Properties predicted by machine learning for possibly hypothetical materials (not simulated directly).

Q: What does ML-r2SCAN meta-GGA give for neutral V_As in MgZnSi2As4 [No. 82] (As-rich growth conditions)?
A: The defect formation energy is 2.99 eV.

Q: What does ML-r2SCAN+rVV10 give for neutral V_Ag in AgScSeS [No. 9] (Ag-rich growth conditions)?
A: The defect formation energy is 0.53 eV.

Task: estimate the ML-r2SCAN+rVV10 result for neutral V_Mg in Mg4Te3S [No. 160] (Mg-rich growth conditions).
Answer: defect formation energy 4.24 eV

Q: What does ML-r2SCAN meta-GGA give for neutral V_Rb in Rb2LiNbS4 [No. 2] (Rb-rich growth conditions)?
A: The defect formation energy is 4.26 eV.

Q: What does ML-HSE06 hybrid DFT give for a neutral Te vacancy in Cu3TaTe4 [P-43m] (Te-rich)?
A: The defect formation energy is 3.88 eV.

Task: estimate the ML-r2SCAN meta-GGA result for neutral V_F in YbAtF [No. 129] (F-rich growth conditions).
Answer: defect formation energy 6.31 eV

Q: What does ML-HSE06 hybrid DFT give for a neutral O vacancy in AuGeNbO5 [Pca21] (O-rich)?
A: The defect formation energy is 2.89 eV.

Q: What does ML-r2SCAN meta-GGA give for neutral V_In in Sr2Pt2In [No. 15] (In-rich growth conditions)?
A: The defect formation energy is 2.37 eV.